Estimated by a model fitted to DFT

Ba$_2$Nb$_5$O$_9$(001) [P4/mmm] deposited on Be(0001) [P6$_3$/mmc] was studied in ML-estimated r2SCAN+rVV10, where its W$_{sep}$ equals 1.6 J/m2.